Estimates for ideal, clean interfaces

When P6/mmm LaCu2(10-11) on R-3m GaGeTe(0001) is calculated with ML-r2SCAN+rVV10 (remark: this method failed a lab check: work of separation), the work of separation (WoS) is 0.73 J m⁻².
We ran ML-r2SCAN+rVV10 on SrNb2O6(011)/SbI3(0001) and found that its work of separation (WoS) is 0.32 J m⁻².
We ran ML-r2SCAN+rVV10 on CuAl2(211)/cubic CdS(110) (remark: this method failed a lab check: work of separation) and found that its work of separation (WoS) is 1.01 J m⁻².
When Pt(100)/CaZrO3(100) is calculated with ML-r2SCAN+rVV10 (remark: this method failed a lab check: work of separation), the work of separation (WoS) is 1.83 J m⁻².
When TiSi2(001) (Cmcm)/Ba2NF(0001) is calculated with ML-r2SCAN+rVV10 (remark: this method failed a lab check: work of separation), the work of separation (WoS) is 1.08 J m⁻².
We ran ML-r2SCAN+rVV10 on KSnAs(10-10)/RuSe2(100) and found that its work of separation (WoS) is 0.85 J m⁻².
We ran ML-r2SCAN+rVV10 on IrSi(101)/Hf5Ge3(10-10) and found that its work of separation (WoS) is 4.28 J m⁻².
When Fm-3m Pd(100) on C2/c Li3TaO4(001) is calculated with ML-r2SCAN+rVV10 (remark: this method failed a lab check: work of separation), the work of separation (WoS) is 1.14 J m⁻².
When Fm-3m LaSe(100) on Pbcn Rh2S3(100) is calculated with ML-r2SCAN+rVV10 (remark: this method failed a lab check: work of separation), the work of separation (WoS) is 2.28 J m⁻².
When Y3Ge5(001)/HoAs(100) is calculated with ML-r2SCAN+rVV10, the work of separation (WoS) is 1.24 J m⁻².
When Pm-3m TiRu(100) on P63/mmc V2AlC(0001) is calculated with ML-r2SCAN+rVV10, the work of separation (WoS) is 5.31 J m⁻².
When Nb5B6(010)/LaVO4(010) is calculated with ML-r2SCAN+rVV10 (remark: this method failed a lab check: work of separation), the work of separation (WoS) is 2.24 J m⁻².
When NiSb(10-11)/Sc5Si3(10-10) is calculated with ML-r2SCAN+rVV10, the work of separation (WoS) is 3.16 J m⁻².
We ran ML-r2SCAN+rVV10 on Ta4AlC3(0001)/hexagonal BN(0001) (remark: this method failed a lab check: work of separation) and found that its work of separation (WoS) is 0.51 J m⁻².
We ran ML-r2SCAN+rVV10 on Ru(10-10)/LiGa(100) and found that its work of separation (WoS) is 3.07 J m⁻².
When V3B4(001)/TaS3(10-1) is calculated with ML-r2SCAN+rVV10, the work of separation (WoS) is 2.17 J m⁻².
When CaBr2(100)/ZnV2O6(10-1) is calculated with ML-r2SCAN+rVV10, the work of separation (WoS) is 0.39 J m⁻².
When GaAs(100)/LaSF(001) is calculated with ML-r2SCAN+rVV10, the work of separation (WoS) is 0.95 J m⁻².
We ran ML-r2SCAN+rVV10 on YRh2(110)/Sr2B2O5(001) (remark: this method failed a lab check: work of separation) and found that its work of separation (WoS) is 1.51 J m⁻².
When TiW(100) [bcc (100)]/TaRu(101) is calculated with ML-r2SCAN+rVV10, the work of separation (WoS) is 4.46 J m⁻².
When WP2(010)/Mo3Al2C(100) is calculated with ML-r2SCAN+rVV10, the work of separation (WoS) is 2.72 J m⁻².
When Mo(110)/YNi2(110) is calculated with ML-r2SCAN+rVV10, the work of separation (WoS) is 4.29 J m⁻².
When Sr(001) on top of YAlO3(001) is calculated with ML-r2SCAN+rVV10 (remark: this method failed a lab check: a work of adhesion's change between two substrates), the interfacial cleavage energy is 0.86 J m⁻².
When Co2FeAl(100)/AgBr(100) is calculated with ML-r2SCAN+rVV10 (remark: this method failed a lab check: work of separation), the work of separation (WoS) is 1.46 J m⁻².